crystal & space group & method & C$_{11}$ [GPa] \\
\hline
AuGe$_6$Mn & P4/mmm & ML-r2SCAN meta-GGA & 118 \\
Mg2Al2Se4S & P-3m1 & ML-r2SCAN+rVV10 & 100 \\
MnPd9Al2 & P4/mmm & ML-r2SCAN meta-GGA & 206 \\
Ti$_3$Rh$_2$Ir & P4/mmm & ML-r2SCAN meta-GGA & 347 \\
CsCdAsSe$_3$ & P2$_1$/c & ML-r2SCAN+rVV10 & 31 \\
NbPdZn & Cmcm & ML-r2SCAN meta-GGA & 254 \\
LaSc$_3$P$_4$ & Cmmm & ML-r2SCAN meta-GGA & 175 \\
Ta$_2$Al$_7$Ga$_2$Ag$_2$ & Immm & ML-r2SCAN meta-GGA & 197 \\
ZnNb$_4$S$_8$ & P6$_3$mc & ML-r2SCAN meta-GGA & 182 \\
Rb$_2$Pb$_2$Si$_2$O$_7$ & P-3m1 & ML-r2SCAN meta-GGA & 111 \\
VMnFeAg & F-43m & ML-r2SCAN meta-GGA & 154 \\
Ba$_3$MgV$_2$O$_9$ & P-3m1 & ML-r2SCAN meta-GGA & 266 \\
SmOs$_2$B$_2$ & Fddd & ML-r2SCAN meta-GGA & 282 \\
TaMoSi & Pnma & ML-r2SCAN meta-GGA & 379 \\
Zr$_8$Rh$_3$Mg & P4/mmm & ML-r2SCAN meta-GGA & 190 \\
ScMg$_2$Zn$_2$ & I4/mmm & ML-r2SCAN meta-GGA & 73 \\